Neural-network predictions for possibly hypothetical materials (not simulated directly):

We ran ML-r2SCAN+rVV10 on amorphous hafnium silicon oxynitride (Si/(Hf+Si) = 0.37, N/(N+O) = 0.21) (remark: a learned potential made the glass) and found that its tensile modulus is 132 GPa.
When In0.6875Ga0.3125As0.5Sb0.5/GaSb on GaSb(110) is calculated with ML-HSE06 + spin-orbit coupling (remark: this method failed a lab check), the valence band lineup (In<sub>0.6875</sub>Ga<sub>0.3125</sub>As<sub>0.5</sub>Sb<sub>0.5</sub> measured from GaSb) is -0.19 eV.
When the Lu<sub>2</sub>SiS (01-12) surface in R-3m, no. 166 is calculated with ML-r2SCAN+rVV10, the E<sub>vac</sub> − E<sub>F</sub> is 4.04 eV.
We ran ML-r2SCAN meta-GGA on Sc<sub>2</sub>IrPd<sub>9</sub> in P4/mmm, no. 123 and found that its predicted band gap E<sub>g</sub> is 0.00 eV.